Within ML-r²SCAN, rhombohedral Sr2MgZrTaAu3 (#160) is found to have a −ε1/ε2 at 633 nm of 0.1. Within ML-r2SCAN+rVV10, Nd2Ge4O10(O2) (P-1) (at 300 K) is found to have a heat capacity at constant volume (Cv) of 2.5 MJ/(m³ K).